Estimated by a model fitted to DFT

1. Pm-3m BaSnO3(110) on Fd-3m Co3O4(100): ML-estimated r2SCAN+rVV10 work of separation 1.8 J/m²
2. Tm$_2$O$_2$S(0001) with a TiO$_2$(110) (P4$_2$/mnm) overlayer: ML-estimated r2SCAN+rVV10 work of separation 0.9 J/m²
3. ZnAl$_2$S$_4$(110) with an Y$_2$BiO$_2$(101) overlayer: ML-estimated r2SCAN+rVV10 (remark: this method failed a lab check: work of separation) work of separation 1.3 J/m²
4. P63/mmc Zr2InN(0001) on Fd-3m Ag2MoO4(111): ML-estimated r2SCAN+rVV10 (remark: this method failed a lab check: work of separation) work of separation 2.8 J/m²
5. CoGa(111) with an Ag$_2$F(10-10) overlayer: ML-estimated r2SCAN+rVV10 work of separation 2.2 J/m²
6. B$_6$As(01-12) with an AuZn(100) overlayer: ML-estimated r2SCAN+rVV10 (remark: this method failed a lab check: work of separation) work of separation 2.5 J/m²
7. I-42d CuInTe2(001) on I4/mmm Ba3In2O6(001): ML-estimated r2SCAN+rVV10 work of separation 0.7 J/m²
8. Pm-3n V3Sn(100) on Fd-3m LaPt2(100): ML-estimated r2SCAN+rVV10 work of separation 3.2 J/m²
9. P63/m Nb3Se4(10-10) on Im-3m Mo(110): ML-estimated r2SCAN+rVV10 work of separation 2.1 J/m²
10. Cmcm ZrGe2(010) on P4/nmm LaOCl(001): ML-estimated r2SCAN+rVV10 (remark: this method failed a lab check: work of separation) work of separation 0.3 J/m²
11. CeO$_2$(110) with a HfMo$_2$(110) overlayer: ML-estimated r2SCAN+rVV10 (remark: this method failed a lab check: work of separation) work of separation 3.5 J/m²
12. AlB$_2$(0001) with a DyH$_2$(111) overlayer: ML-estimated r2SCAN+rVV10 work of separation 2.8 J/m²
13. SiC(100) (F-43m) with a TbMg(100) overlayer: ML-estimated r2SCAN+rVV10 (remark: this method failed a lab check: work of separation) work of separation 4.3 J/m²
14. β-W(100) with a NbAs(001) overlayer: ML-estimated r2SCAN+rVV10 work of separation 5.9 J/m²
15. β-W(100) with a Hf$_3$Ge$_2$(100) overlayer: ML-estimated r2SCAN+rVV10 work of separation 4.9 J/m²
16. CdUO$_4$(010) with a triclinic HfZrO$_4$(101) [baddeleyite (-101)] overlayer: ML-estimated r2SCAN+rVV10 work of separation 1.3 J/m²